Task: estimate the ML-HSE06 result for the (010) surface of C17H9Br2SrO3Pb (P-1) (from the bulk band edges).
Answer: ionization potential 6.2 eV

Q: What does ML-HSE06 give for the Ag2 Au2 Bi3 In1 S8(001) surface (No. 1) (from the bulk band edges)?
A: The ionization potential is 5.7 eV.

Task: estimate the ML-r²SCAN+U result for the Bi4 Ni1 O6(01-12) surface (No. 167) (from the bulk band edges).
Answer: ionization potential 4.3 eV

Q: What does ML-HSE06 give for the Cl6 K2 Si1(010) surface (No. 14) (from the bulk band edges)?
A: The ionization potential is 8.0 eV.

Task: estimate the ML-r2SCAN result for the (010) facet of indium sulfide (In2S3) (No. 44) (from the bulk band edges).
Answer: ionization potential 6.3 eV

Q: What does ML-r2SCAN give for the (010) surface of Gd2Y2MoSO12 (C2/m) (from the bulk band edges)?
A: The ionization potential is 6.6 eV.

Q: What does ML-r2SCAN give for the Ga4 La4 Mg7 Ni1 O20(31-1) surface (No. 9) (from the bulk band edges)?
A: The ionization potential is 5.2 eV.

Q: What does ML-r²SCAN+U give for the Mo1 O6 Sc2(211) surface (No. 136) (from the bulk band edges)?
A: The ionization potential is 7.3 eV.

Task: estimate the ML-HSE06 result for the (010) facet of barium metavanadate (BaV2O6) (No. 15) (from the bulk band edges).
Answer: ionization potential 8.6 eV

Q: What does ML-HSE06 give for the Al21 B7 O48 Sb4(13-3) surface (No. 9) (from the bulk band edges)?
A: The ionization potential is 7.4 eV.

Task: estimate the ML-r²SCAN+rVV10 result for the Ba2 Hf1 Se4(101) surface (No. 139) (from the bulk band edges).
Answer: ionization potential 4.8 eV

Task: estimate the ML-HSE06 result for the Mg2 O3 Sr1(111) surface (No. 65) (from the bulk band edges).
Answer: ionization potential 4.8 eV

Q: What does ML-HSE06 give for the Cu4 Li22 O13(121) surface (No. 87) (from the bulk band edges)?
A: The ionization potential is 3.8 eV.

Q: What does ML-HSE06 give for the F1 K5 Mo4 O14(010) surface (No. 15) (from the bulk band edges)?
A: The ionization potential is 7.6 eV.

Q: What does ML-r²SCAN+U give for the As2 Ba1 Mn1 O7(011) surface (No. 14) (from the bulk band edges)?
A: The ionization potential is 5.3 eV.

Task: estimate the ML-HSE06 result for the (107) surface of Ba3Sr4O7 (Immm) (from the bulk band edges).
Answer: ionization potential 4.0 eV